formula; symmetry; functional; birefringence in the long-wavelength limit
Tl2LiZrCl6; No. 146; ML-r2SCAN+U shifted to the HSE06 gap; 0.0215
ThPoO; No. 129; ML-r2SCAN+rVV10 shifted to the HSE06 gap; 0.36
NbWONI4; No. 1; ML-r2SCAN shifted to the HSE06 gap; 0.51
Rb6Sr3Be4Zn2O12; No. 115; ML-r2SCAN shifted to the HSE06 gap; 0.0114
Ba6Sb5O15; No. 155; ML-r2SCAN+U shifted to the HSE06 gap; 0.080
K2BrF8; No. 12; ML-r2SCAN shifted to the HSE06 gap; 0.236
NaIn(IO3)4; No. 14; ML-r2SCAN+rVV10 shifted to the HSE06 gap; 0.108
La2Ti9CoTcO21; No. 14; ML-r2SCAN+U shifted to the HSE06 gap; 0.161
Cs2KNaZn3H6Cl4; P63; ML-r2SCAN shifted to the HSE06 gap; 0.0147
SrGaO2Br; C2/m; ML-r2SCAN+U shifted to the HSE06 gap; 0.049
ordered Sn0.5Ge0.5Te; No. 6; ML-r2SCAN shifted to the HSE06 gap; 0.45
CuSrI3; Cmcm; ML-r2SCAN shifted to the HSE06 gap + spin-orbit coupling; 0.039